Machine-learning estimates, not calculations

{"formula": "m-ZrO2", "case": "As_O-In_Zr complex", "xc": "ML-predicted HSE06", "remark": "shallow levels aren't counted", "(+1/0) level measured from the valence band maximum [eV]": 2.53}
{"formula": "InGaZnO4", "sg": "P2/m", "case": "iron atom occupying a zinc site next to an extra, interstitial iron atom, an ordered alloy", "xc": "estimated HSE06", "remark": "shallow levels aren't counted", "+1/0 thermodynamic level (from VBM) [eV]": 2.88}
{"formula": "Si2N2O", "sg": "Cmc21", "case": "O vacancy paired with the Li_i defect at nearest-neighbour distance", "xc": "ML-estimated HSE06", "remark": "shallow levels aren't counted", "0/-1 thermodynamic level (from VBM) [eV]": 4.77}
{"formula": "4H-SiC", "case": "Se on Si's site next to interstitial N", "xc": "ML-predicted HSE06", "remark": "shallow levels aren't counted", "E(0/-1) − E_VBM [eV]": 2.53}
{"formula": "zinc-blende SiGe", "sg": "F-43m", "case": "Sn substituting for Ge and substitutional Pt on the Si site on neighbouring sites, an ordered alloy", "xc": "ML-predicted HSE06", "remark": "shallow levels aren't counted", "transition level above valence band (0/-1) [eV]": 0.61}
{"formula": "monoclinic HfO2", "case": "1NN complex of Li occupying one Hf site with As occupying one O site", "xc": "ML-HSE06", "remark": "shallow levels aren't counted", "+4/+2 ionization level above the VBM [eV]": 1.89}
{"formula": "bulk 2H-WSe2", "case": "Lu occupying one W site immediately neighbouring As occupying one Se site", "xc": "estimated HSE06", "remark": "shallow levels aren't counted", "transition level above valence band (+1/0) [eV]": 0.08}
{"formula": "2H-MoS2", "sg": "P63/mmc", "case": "vacancy on the S sublattice and the N_S substitutional defect on neighbouring sites", "xc": "ML-HSE06", "remark": "shallow levels aren't counted", "transition level for -1/-2 relative to the VBM [eV]": 1.03}
{"formula": "beta-Ga2O3", "sg": "C2/m", "case": "Be on Ga's site next to interstitial K", "xc": "surrogate HSE06", "remark": "shallow levels aren't counted", "transition level above valence band (+1/0) [eV]": 0.68}
{"formula": "rutile SnO2", "case": "complex of a Mg_Sn substitution and Zn replacing a Sn atom", "xc": "surrogate HSE06", "remark": "shallow levels aren't counted", "transition level above valence band (-1/-2) [eV]": 1.53}
{"formula": "theta-Al2O3", "sg": "C2/m", "case": "first-neighbour pair formed by As occupying one Al site and In at a site normally held by Al", "xc": "ML-HSE06", "remark": "shallow levels aren't counted", "ε(0/-2) referenced to the valence band edge [eV]": 5.74}
{"formula": "rutile GeO2", "case": "Cl_i-F_i pair", "xc": "surrogate HSE06", "remark": "shallow levels aren't counted", "+2/+1 charge-state transition energy above the VBM [eV]": 0.35}